formula & symmetry & case & method & remark & result \\
\hline
monoclinic Rb2In2PbS6 & C2/m & - & ML-DFT (r2SCAN) & - & formation energy from the elements -0.89 eV/atom \\
boron arsenide (001) with a tungsten overlayer & - & - & ML-DFT (r2SCAN) & - & interfacial energy per unit area (γ_int) 2.10 J m⁻² \\
triclinic Sc5AsS6 & P1 & As_i defect, in the growth regime where the defect forms most readily & ML-r2SCAN with HSE06 band edges & further charges may be stable & formation energy ΔEf with the Fermi level at the center of the bandgap 1.96 eV \\
As2GeSb4S10 & P42/mbc & - & ML-r2SCAN and r2SCAN+rVV10 & - & static k value 20.7 \\
orthorhombic CuMn & Pnma & (101) surface plane & ML-DFT (r2SCAN) & - & E_vac − EF 4.08 eV \\
MgErHg2 & Fm-3m & - & ML-DFT (r2SCAN) & - & electron-phonon resistivity at 300 K 11.4 uOhm cm \\
trigonal IrTeAs & P3m1 & - & ML-r2SCAN+rVV10 & - & plasma energy 2.40 eV \\
orthorhombic K2P2S6 & Immm & Bi_S defect & ML-hybrid DFT (HSE06) & further charges may be stable & ε(0/-) − Ev 1.88 eV \\
Be2BrI3 & Cm & - & ML-r2SCAN+rVV10 & - & valence-band hole effective mass 2.46 m_0 \\
hexagonal Y3IrPt2Sn3 & P-62m & - & ML-PBEsol with spin–orbit coupling & - & electron-phonon resistivity at 300 K 27.0 uOhm cm \\
rhombohedral Si3P4 & R-3m & - & ML-DFT (r2SCAN) & - & K0 46.8 GPa \\
monoclinic HfGe7O16 & P2 & - & ML-DFT (r2SCAN) & - & shear modulus G 27.0 GPa \\
La2GaZr3 & Pmm2 & Ga and Zr on each other's sites, charge: 0 & ML-DFT (r2SCAN) & - & E_f (close antisite pair) 0.70 eV \\
rhodium (111)–silicon carbide (11−20) (4H structure) interface & - & - & ML-r2SCAN+rVV10 & this method failed a lab check & work of interfacial separation per unit area 3.68 J m⁻² \\
MgSb2 & Pa-3 & - & ML-r2SCAN and r2SCAN+rVV10 & - & static k value 17.7 \\
La3Pt electrode on amorphous silica & - & - & ML-DFT (r2SCAN) & a learned potential made the glass; this method failed a lab check & EWF 3.08 eV \\
tetragonal Y2MgCu2 & P4/mbm & (110) surface plane & ML-DFT (r2SCAN) & - & E_vac − EF 3.45 eV \\
tetragonal V2Ga9In & P4/mmm & - & ML-DFT (r2SCAN) & - & formation energy from the elements -0.05 eV/atom \\
non-crystalline Se0.59Si0.29Te0.12 & - & - & ML-r2SCAN+rVV10 & a learned potential made the glass & formation energy per atom -0.31 eV/atom \\
hexagonal Mg3NbCr4In8 & P6_3/mcm & - & ML-DFT (r2SCAN) & without LO-TO splitting & ω_max(Γ) 264 cm⁻¹ \\
non-crystalline As0.38Te0.36P0.22Se0.04 & - & - & ML-r2SCAN+rVV10 & a learned potential made the glass & formation energy per atom 0.14 eV/atom \\
triclinic AlInSnAu2 & P-1 & - & ML-DFT (r2SCAN) & - & shear modulus G 22.7 GPa \\
cubic protactinium carbide & Fm-3m & neutral V_C defect, C-rich chemical potentials & ML-DFT (r2SCAN) & - & energy of formation 1.84 eV \\
ML tin monosulfide/yttrium (10-10) & - & - & ML-r2SCAN+rVV10 with HSE06 band edges & this method failed a lab check & electron injection barrier 0.84 eV \\